* trigonal Rh₂LaNaS₆ [P3̄1c], point defect V_Rh: ML-r²SCAN+rVV10 with HSE06 band edges (remark: further charges may be stable) (1+/0) CTL above the VBM 0.54 eV
* amorphous Si96Ga4 oxide: ML-r²SCAN with HSE06's shift (remark: a learned potential made the glass; this method failed a lab check) estimated optical band gap (Tauc) 7.19 eV
* CuZn2AlTe4 [I-42m], Cd on Al's site: an ML model of the study of a defect (r²SCAN, against HSE06's band edges) (remark: further charges may be stable) E_form (mid-gap Fermi level, growth conditions favoring the defect) -0.15 eV
* nickel disilicide (111)/yttrium fluoride (010) interface: ML-r²SCAN+rVV10 with HSE06 band edges (remark: this method failed a lab check) Schottky barrier to the conduction band 3.34 eV
* monolayer SnSe2 on Zn(0001): ML-r²SCAN+rVV10 with HSE06 band edges (remark: this method failed a lab check) Schottky barrier to the conduction band 0.05 eV
* monoclinic ScBiO₂ [C2/c], (111) surface: ML-r²SCAN+rVV10 work function 3.83 eV
* tetragonal CoGa₇Sc₂La₆Si₅ [I4/mmm]: ML-r²SCAN electron-phonon resistivity at 300 K 103 μΩ·cm
* YPd2Ga [P63/mmc], (10-12) surface: ML-r²SCAN+rVV10 surface energy σ 1.52 J/m²
* monoclinic AgMgLaGeO₆ [Pc]: ML-r²SCAN+U estimated bandgap 0.92 eV
* largely disordered TaZn/alumina interface: ML-r²SCAN (remark: a learned potential made the glass) unrelaxed interfacial separation energy per unit area 2.65 J/m²
* cubic ZnNi₆Y₁₂ [Im3̄], (100) surface: ML-r²SCAN work function 3.13 eV
* orthorhombic Nb₃Si₄ [Cmcm], neutral point defect V_Nb, niobium chemical potential at its upper limit: ML-r²SCAN formation enthalpy 2.64 eV
* glassy B:H (13 at.% H, 2.187 g/cm3): ML-r²SCAN+rVV10 (remark: a learned potential made the glass) E_form 0.19 eV per atom
* Th₂N₂Te(101) grown on indium fluoride (011̄2): ML-r²SCAN+rVV10 (remark: this method failed a lab check) work of separation per unit area 1.22 J/m²
* two-layer SnSe₃: ML-r²SCAN+rVV10 (remark: this method failed a lab check) separation energy per unit area 0.295 J/m²
* trigonal Y₂Ge₂Te₃S₃ [P3̄1c]: ML-r²SCAN ε(0) 11.6
* cubic ZnRbCs₂F₆ [Fm3̄m]: ML-r²SCAN shear modulus μ 13.7 GPa
* Mo host with In solute at T = 500 K: ML-r²SCAN grain boundary segregation free energy -0.95 eV
* gallium nitride (0001̄) contacted by ScRu: ML-r²SCAN with HSE06 band edges (remark: this method failed a lab check) Schottky barrier to the conduction band 0.73 eV
* tetragonal Mg₂NiCl₆ [P4₂/mnm]: ML-r²SCAN and HSE06 ε_inf 3.10
* WTe2SO12 [Cc]: ML-r²SCAN ε(0) 24.2
* glassy yttrium tantalum aluminum bismuth oxide (Y₀.₂₉Ta₀.₂₅Al₀.₂₃Bi₀.₂₃O₁.₇₅): ML-r²SCAN+rVV10 (remark: a learned potential made the glass) E_form -2.99 eV per atom
* glassy bismuth zirconium lanthanum oxide (Bi₀.₆₁Zr₀.₂₈La₀.₁₁O₁.₆₄): ML-r²SCAN with HSE06's shift (remark: a learned potential made the glass; this method failed a lab check) estimated optical band gap (Tauc) 3.32 eV
* monoclinic Al₂Ni₂Y [C2/m]: ML-r²SCAN+rVV10 E_form -0.59 eV per atom